Surrogate-model predictions

ML-predicted r²SCAN+rVV10 gives P63/mmc ZrNi3(0001) on R-3m RbLaSe2(0001) (remark: this method failed a lab check: work of separation) a work of separation of 0.35 J/m².

ML-predicted r²SCAN+rVV10 gives a monoclinic Cu₂SiS₃(010)/orthorhombic RbO(001) junction a work of separation of 0.34 J/m².

ML-predicted r²SCAN+rVV10 gives a trigonal CaMg₂Sb₂(0001)/rhombohedral Sr₂NBr(0001) junction a work of separation of 0.36 J/m².

ML-predicted r²SCAN+rVV10 predicts that a hexagonal Hf(0001)/hexagonal CaAgAs(101̄0) junction (remark: this method failed a lab check: work of separation) has a work of separation of 2.89 J/m².